Estimates, from a fitted model

Columns: ML-estimated minimum direct gap [eV]; ML-estimated characteristic Debye temperature [kelvins]
Si3RhAs3 | 1.38, 420
Rb2In2Pd | 0.85, 140
monoclinic Gd0.21Fe1.79O3 (C2/m, No. 12) | 2.05, 550
Mo0.97La0.03S2 | 1.72, 310
Nd0.7Bi1.3S3 | 1.54, 230
Ta0.51Hf0.49N0.5O1.5 | 2.77, 440
SrYAgTe3 | 1.60, 180
Ta0.5Hf0.5N0.5S1.5 | 1.58, 260